A fitted model's guesses for materials that may not exist (not simulated directly).

[an ML model of a learned potential] Si0.44Ta0.41Y0.15O2.13 glass: density = 4.77 g/cm³
[ML-r2SCAN+rVV10] Li2TcI6 in R-3, rhombohedral: formation energy = -0.74 eV/atom
[an ML model of a learned potential] Si0.86Sc0.14OxNy glass (N/(N+O) = 0.05): density = 2.39 g/cm³
[ML-r2SCAN+rVV10] Ca0.74Ga0.26O1.13 glass (remark: a learned potential made the glass): Young's modulus (Y) = 75 GPa
[ML-r2SCAN+U] RaYbMn2O6 in Cmmm, orthorhombic: intraband plasma frequency = 2.15 eV
[ML-r²SCAN] La8Ni2Rh in C2/m, monoclinic: intraband plasma frequency = 2.27 eV
[ML-r2SCAN+rVV10] Bi0.54Zr0.46O1.73 glass (remark: a learned potential made the glass): ΔE_f = -2.48 eV/atom
[ML-r2SCAN+rVV10] Ru(0001)/ML antimonene contact: work of adhesion W_adh for rigid separation = 1.94 J m⁻²
[ML-r2SCAN+rVV10] Ge46S37Te17 glass (remark: a learned potential made the glass): ΔE_f = -0.10 eV/atom
[ML-r2SCAN+rVV10] interface between Ta(110) and NbN(001) (remark: this method failed a lab check): work of separation W_sep = 3.40 J m⁻²
[ML-r²SCAN] As27Ge53Se20 glass (remark: a learned potential made the glass): zero-frequency dielectric constant = 21.4
[ML-r²SCAN] amorphous SiO2/HfO2 with a dipole layer of Ti oxide (10.9×10¹⁴ cations/cm²) (remark: a learned potential made the glass; this method failed a lab check; the HfO2 is largely crystalline): threshold voltage shift ΔV_th = -0.090 V